Surrogate-model predictions

- alpha-Al2O3 (space group R-3c), missing Al atom beside Cu at an Al site: surrogate HSE06 binding energy (attraction positive) for Cu_Al(-1) + v_Al(-1) → Cu_Al–v_Al(-2) 0.55 eV
- wurtzite AlN (space group P63mc), Fe on Al's site next to Fe on Al's site: ML-predicted HSE06 (remark: shallow levels aren't counted) ε(0/-1) referenced to the valence band edge 3.33 eV
- diamond-cubic Ge (space group Fd-3m), substitutional N on the Ge sublattice next to a Na interstitial: ML-HSE06 Fermi-level-dependent binding energy at mid-gap 0.91 eV
- zinc-blende InP (space group F-43m), extra, interstitial Ni atom beside C substituting for P: ML-estimated HSE06 (remark: shallow levels aren't counted) transition level above valence band (0/-1) 0.78 eV
- tetragonal rutile SnO2, nearest-neighbor pair of a Cu atom at an interstitial site and a Cu_Sn substitution: ML-predicted HSE06 stabilization energy of the pair in Cu_Sn(-3) + Cu_i(+1) → Cu_Sn–Cu_i(-2) 2.49 eV
- GaN, S_int carrying total charge +2, wurtzite: ML-estimated HSE06 rate-limiting migration barrier 1.4 eV
- In2O3 (space group Ia-3), +1 state of interstitial Cr, bixbyite: surrogate r2SCAN migration enthalpy 0.9 eV
- α-quartz SiO2, nearest-neighbour pair of one I atom in place of a host O atom and the Sc-on-Si substitution: surrogate HSE06 fixed-charge binding energy for I_O(0) + Sc_Si(-1) → I_O–Sc_Si(-1) 0.94 eV